Estimated by a model fitted to DFT

Compound & Method & Remark & Work of separation [J/m²] \\
\hline
orthorhombic TaNi$_3$(001)/orthorhombic ScGe(001) stack & surrogate r2SCAN+rVV10 & - & 3.31 \\
Pm-3m ScPt(111) on P63/mcm Hf5Si3(0001) & surrogate r2SCAN+rVV10 & - & 4.32 \\
Fm-3m PbSe(100) on P4/nmm BiOF(001) & surrogate r2SCAN+rVV10 & - & 0.41 \\
rhombohedral As(0001)/rhombohedral RbLuO$_2$(0001) stack & surrogate r2SCAN+rVV10 & this method failed a lab check: work of separation & 0.34 \\
413 MAX phase AlTi$_4$N$_3$(0001)/cubic SrTiO$_3$(100) stack & surrogate r2SCAN+rVV10 & this method failed a lab check: work of separation & 3.09 \\
monoclinic PbTi$_3$O$_7$(001)/monoclinic Ag$_2$SiS$_3$(10$\bar{1}$) stack & surrogate r2SCAN+rVV10 & - & 0.47 \\
face-centered cubic Ag(110)/tetragonal CuInSe$_2$(103) stack & surrogate r2SCAN+rVV10 & this method failed a lab check: work of separation & 1.2 \\
rhombohedral SrSn$_2$As$_2$(0001)/orthorhombic GeSe(001) stack & surrogate r2SCAN+rVV10 & this method failed a lab check: work of separation & 0.38 \\